- monoclinic AuGa5 (P21/m): ML-r²SCAN plasma frequency ωp 6.6 eV
- hexagonal Mg2Cu3Ga (P63/mmc): ML-r²SCAN plasma frequency ωp 5.6 eV
- monoclinic K2MnSe3 (C2/c): ML-r2SCAN+rVV10 plasma frequency ωp 1.0 eV
- orthorhombic MgMnAu2 (Pmma): ML-r²SCAN plasma frequency ωp 5.9 eV